Surrogate-model predictions

[ML-DFT-HSE06] HfO2 in No. 29, complex formed by Zr substituting for Hf and Ca substituting for Hf (Zr_Hf–Ca_Hf): E_bind for Fermi level in the middle of the gap (> 0 is attractive) = 0.04 eV
[ML-estimated DFT-HSE06] 4H-SiC in No. 186, complex formed by Sb substituting for C and Cu substituting for Si (Sb_C–Cu_Si) (remark: shallow levels aren't counted): charge-state transition level (0/-1) referenced to the VBM = 1.56 eV